Machine-learning estimates, not calculations

4H-SiC, substitutional Au on the Si sublattice next to interstitial Co by surrogate HSE06 => binding energy (Fermi level at mid-gap) 1.93 eV
HfZrO4 (Pc), Lu on Hf's site next to a vacancy of Hf, an ordered alloy by ML-estimated HSE06 (remark: shallow levels aren't counted) => distance of the -1/-2 level below the conduction band 3.75 eV
α-Al2O3, arsenic in place of one oxygen atom paired with a Li_i interstitial by estimated HSE06 => binding energy (positive if they attract) (Fermi level at the valence band's top) -1.34 eV
BN (F-43m), C_B-Nb_B pair by ML-estimated HSE06 => neutral binding energy 1.54 eV
zinc-blende GaAs, H_i interstitial beside lithium replacing a gallium atom by ML-estimated HSE06 => binding energy of the complex formed via Li_Ga(-1) + H_i(+1) → Li_Ga–H_i(0) 1.1 eV
wurtzite BeO (P63mc), first-neighbour pair formed by a single Zr atom replacing Be and F occupying one O site by ML-estimated HSE06 (remark: shallow levels aren't counted) => position of the +1/-1 level above the VBM 6.78 eV
rutile SnO2, beryllium on the tin site paired with silicon replacing an oxygen atom by ML-HSE06 (remark: shallow levels aren't counted) => ε(+4/+2) above the valence band maximum 1.65 eV
cubic Sc2O3 (Ia-3), 1NN complex of an interstitial Co atom with the N_O substitutional defect by surrogate HSE06 (remark: shallow levels aren't counted) => transition level above valence band (+4/+2) 1.12 eV
zinc-blende ZnSe, In_Zn substitutional defect adjacent to one Zr atom in place of a host Zn atom by ML-estimated HSE06 => complex binding energy, In_Zn(+1) + Zr_Zn(+2) → In_Zn–Zr_Zn(+3) -0.61 eV
SiO2, +5 state of interstitially diffusing P, α-quartz by ML-r2SCAN => migration barrier 1.93 eV
beta-Ga2O3 (C2/m), Cu interstitial beside an O vacancy by estimated HSE06 => binding energy in the neutral charge state 0.96 eV
litharge-type SnO, 1NN complex of Sr on the Sn sublattice with a single Sr atom replacing Sn by ML-HSE06 => binding energy (positive if they attract) (between neutral defects) -0.06 eV
monoclinic HfO2, vacancy of Hf next to interstitial Cr by estimated HSE06 => stabilization energy of the pair in v_Hf(-4) + Cr_i(+3) → v_Hf–Cr_i(-1) 5.46 eV
ZnS, vacancy-assisted W on Zn sites (with V_Zn) in the +2 charge state, zinc-blende by surrogate HSE06 => activation energy for migration 2.12 eV
TiO2 (P42/mnm), Ta migration by the vacancy mechanism, rutile, on Ti's site, paired with a vacancy of Ti, charge -3 by ML-estimated HSE06 => rate-limiting migration barrier 2.47 eV
bixbyite Y2O3, Se-on-O substitution and a single P atom replacing O side by side by ML-HSE06 (remark: shallow levels aren't counted) => ε(+7/+5) referenced to the valence band edge 0.76 eV
ZrSiO4 (I41/amd), tin at a silicon site next to an extra, interstitial carbon atom by ML-HSE06 => energy released by the reaction Sn_Si(0) + C_i(0) → Sn_Si–C_i(0) 0.54 eV
bixbyite In2O3 (Ia-3), Sc on the In site next to substitutional Zr on the In sublattice by estimated HSE06 (remark: shallow levels aren't counted) => transition level above valence band (+2/+1) 0.1 eV
zinc-blende GaP (F-43m), 1NN complex of an extra Li atom between lattice sites with the O-on-P substitution by ML-estimated HSE06 => fixed-charge binding energy for O_P(+1) + Li_i(+1) → O_P–Li_i(+2) -0.19 eV
B1 MgO, nearest-neighbor pair of a S_O substitution and substitutional Ga on the Mg sublattice by ML-estimated HSE06 => energy released by the reaction Ga_Mg(-1) + S_O(0) → Ga_Mg–S_O(-1) 0.68 eV
Si2N2O (Cmc21), Cd interstitial, q = 0, orthorhombic by estimated r2SCAN => activation energy for migration 0.61 eV
2H-MoS2 (P63/mmc), Cl on the S site paired with F replacing a S atom by ML-HSE06 => binding energy (positive if they attract) (Fermi level at the conduction band's bottom) 0.47 eV
GaN, As_int^+5, wurtzite by surrogate r2SCAN => diffusion barrier 2 eV
germanium, complex of O replacing a Ge atom and interstitial Li by ML-predicted HSE06 => binding energy of the neutral pair 1.18 eV
silicon, nearest-neighbour configuration of the Cr_i defect and N occupying one Si site by ML-estimated HSE06 => complex binding energy for total charge +1 1.19 eV
wurtzite AlN, P_Al-Zr_Al complex by surrogate HSE06 (remark: shallow levels aren't counted) => +3/+1 thermodynamic level below the CBM 2.57 eV
ZnO (P63mc), interstitial Sn, q = 0, wurtzite by surrogate r2SCAN => diffusion barrier 0.93 eV
2H-WSe2 (P63/mmc), Be on W's site next to interstitial W by ML-HSE06 => binding energy (positive if they attract) (Be_W(-2) + W_i(+2) → Be_W–W_i(0)) 2.69 eV
monoclinic ZrO2 (P21/c), Si on Zr's site next to interstitial vanadium (V, which isn't a vacancy) by surrogate DFT-HSE06 (remark: shallow levels aren't counted) => trap level Et − Ev (0/-) 4.44 eV
cuprite Cu2O, nearest-neighbor pair of a fluorine interstitial and a vacancy on the oxygen site by ML-HSE06 => binding energy (positive if they attract) (v_O(0) + F_i(+1) → v_O–F_i(+1)) 1.24 eV
tetragonal SrTiO3, nearest-neighbor pair of a manganese interstitial and substitutional yttrium on the titanium sublattice by ML-estimated HSE06 => fixed-charge binding energy (q = +2) 0.17 eV
2H-WS2 (P63/mmc), complex of an In_W substitution and substitutional N on the S sublattice by surrogate HSE06 => binding energy in the neutral charge state 0.24 eV